ML-r2SCAN+rVV10 predicts that amorphous Ge32Si68 (remark: a learned potential made the glass) has a formation energy of 0.19 eV/atom.
ML-HSE06 gives Na3Tl2US6 [R3c] an estimated band gap Eg of 1.40 eV.
ML-HSE06 predicts that a-Si–Al–Nb–O (19.4 at.% Si, 7.4 at.% Al, 6.7 at.% Nb and 66.6 at.% O) (remark: a learned potential made the glass) has an estimated bandgap with tail states of 4.59 eV.
ML-r²SCAN predicts that the Ti(In) alloy at 750 K has a grain-boundary segregation free energy ΔG_seg of -0.23 eV.
ML-r²SCAN predicts that the ScIn₃/β-Ga₂O₃(010) interface has a γ_int of -1.03 J m⁻².
ML-r2SCAN+rVV10 predicts that Rb₄La₃NdS₈ [R3̄m, rhombohedral] (calculated at 300 K) has an isotopically pure lattice thermal conductivity of 2.62 W m-1 K-1.
ML-HSE06 predicts that a S-on-Ga antisite in Ga₂AlSe₂S₂ [P6₃/mmc, hexagonal] (remark: further charges may be stable) has a (−/0) thermodynamic transition level above the valence band edge of 0.88 eV.
ML-r2SCAN+rVV10 with HSE06 band edges predicts that I4/m CsAgO(110) covered by Pa3̄ palladium diantimonide (100), coincidence cell 2 (remark: this method failed a lab check) has an Ec − EF at the interface of 1.49 eV.
ML-r²SCAN predicts that V₂GaSi₃C₃ [P6₃/mmc, hexagonal] has a plasma frequency of 3.50 eV.
ML-r²SCAN predicts that a neutral O vacancy in Li₆Ti₂O₇ [P1̄, triclinic] (in the oxygen-rich limit) has a defect formation energy of 6.23 eV.
ML-r2SCAN+rVV10 gives an I4/mmm molybdenum disilicide (110)/Pmn2₁ Cu₃AsS₄(010) junction (remark: this method failed a lab check) an interface separation energy of 1.64 J m⁻².
ML-r2SCAN+rVV10 with HSE06 band edges predicts that Bi on Se's site in YBiSe3 [R3m] (remark: further charges may be stable) has a (−/0) thermodynamic transition level above the valence band edge of 0.26 eV.
ML-r2SCAN+rVV10 predicts that ordered TlSb₀.₀₆₂₅As₀.₉₃₇₅ [I4̄3m, cubic] has a compression modulus of 44.2 GPa.
ML-r²SCAN gives ZnRh₂SiS₆ [P3̄1c, trigonal] an E_form of -0.64 eV/atom.
ML-r²SCAN predicts that a Ti₃Lu gate on a-ZrO₂, with 4.5 O/nm² at the interface (remark: a learned potential made the glass) has a rigid work of separation of 4.33 J m⁻².
ML-HSE06 with spin–orbit coupling gives the junction between In₀.₂₅Ga₀.₇₅As₀.₆₂₅Sb₀.₃₇₅ and In₀.₃₁₂₅Al₀.₆₈₇₅As₀.₅Sb₀.₅ grown on GaSb(001) (remark: this method failed a lab check) a conduction band lineup (In₀.₃₁₂₅Al₀.₆₈₇₅As₀.₅Sb₀.₅ measured from In₀.₂₅Ga₀.₇₅As₀.₆₂₅Sb₀.₃₇₅) of 0.80 eV.